Surrogate-model predictions

According to ML-HSE06, the Cl_i-Na_i pair in c-Si (remark: shallow levels aren't counted) has a transition level above valence band (+1/0) of 0.86 eV.
At the ML-predicted HSE06 level, B on C's site next to Mg on Si's site in 4H-SiC (remark: shallow levels aren't counted) shows a transition level above valence band (-2/-3) of 2.98 eV.
At the surrogate HSE06 level, the nearest-neighbour pair of the C interstitial and one Al atom in place of a host N atom in wurtzite AlN (remark: shallow levels aren't counted) shows a thermodynamic +4/+3 level above the valence band of 1.02 eV.
According to ML-HSE06, the nearest-neighbour configuration of an extra K atom between lattice sites and a single O vacancy in alpha-Al2O3 (space group R-3c) (remark: shallow levels aren't counted) has a transition level above valence band (0/-1) of 7.3 eV.
At the ML-estimated HSE06 level, the Al_Si-As_N complex in β-Si3N4 (remark: shallow levels aren't counted) shows a 0/-1 thermodynamic level (from VBM) of 2.14 eV.
According to ML-HSE06, Sc on Ga's site next to interstitial Cu in wurtzite GaN (remark: shallow levels aren't counted) has a position of the +1/-1 level above the VBM of 3.08 eV.
According to ML-HSE06, substitutional I on the O sublattice next to Sr in place of one Hf atom in HfZrO4 (space group Pc) (an ordered alloy) (remark: shallow levels aren't counted) has a ε(-1/-3) − E_V of 5.08 eV.
According to ML-predicted HSE06, substitutional Sb on the Si site paired with interstitial Li at nearest-neighbour distance in α-quartz SiO2 (remark: shallow levels aren't counted) has a position of the 0/-2 level above the VBM of 7.13 eV.
According to ML-predicted HSE06, Re occupying one Hf site adjacent to a single Cu interstitial in monoclinic HfO2 (remark: shallow levels aren't counted) has a thermodynamic charge transition level (-1/-2) from the valence band of 5.02 eV.
At the estimated HSE06 level, the Cl_O-Hf_Zr pair in monoclinic ZrO2 (remark: shallow levels aren't counted) shows a transition level above valence band (+1/0) of 4.77 eV.
At the ML-predicted HSE06 level, substitutional Fe on the Ge site immediately neighbouring an extra K atom between lattice sites in alpha-quartz GeO2 (remark: shallow levels aren't counted) shows a +2/+1 thermodynamic level (from VBM) of 0.47 eV.
According to ML-DFT-HSE06, a pair made of a hafnium-for-gallium substitution and a vanadium interstitial defect in monoclinic gallium oxide (remark: shallow levels aren't counted) has a (+2/+1) charge transition level above the VBM of 3.48 eV.